Estimates, from a fitted model

# ML-estimated Debye temperature Θ_D [K]; ML-estimated thermal conductivity [W/(m K)]
Mn0.16Fe0.84 = 443 33.5
SiSb3Te2 = 190 1.11
CuInTb2Ge2 = 291 11.3
VHfZrNbGd [No. 229] = 199 12.1
Pr(Mg3Pt)4 = 259 24.5
PrFe6Ge6 = 432 2.78
LaHoSeSO = 265 2.33
CaSi12Ga3Os4Au6 = 310 7.0
MnO0.91F0.09 = 479 4.99
YBe13 = 1009 59
Ga3DyCa4O10 [No. 8] = 449 2.47
EuSi2P2 = 358 5.4
HfPd1.4Mo0.6 [No. 70] = 253 19.3
Mo3Ge7 = 506 8.6
Mn5Si1.74P1.26 = 499 4.64
SnCu2BaO4 = 300 2.42
AgZrRbTe3 = 145 0.53
Cr6LuSi6 = 616 5.2
Pd0.45Rh0.55 = 390 89
TaSe1.87S0.13 = 201 3.96
AlW9N13 = 429 15.8
Pd2Mn2Mg = 287 38.6
KPt2Se2 = 148 6.6
LuB2Os0.25Ru0.75 = 450 6.7